ML estimates:

ML-HSE predicts that the (001) surface plane of orthorhombic Ba4Pb3O10 [#64] (from the bulk band edges) has an ionization energy of 6.57 eV.

ML-HSE predicts that the (100) surface plane of cubic NaMgP [#216] (from the bulk band edges) has an ionization energy of 3.90 eV.

ML-HSE predicts that the (102) surface plane of tetragonal MgCdZn2S4 [#121] (from the bulk band edges) has an ionization energy of 6.86 eV.

ML-HSE predicts that the (130) surface plane of orthorhombic Ti3SiGe2O12 [#63] (from the bulk band edges) has an ionization energy of 8.40 eV.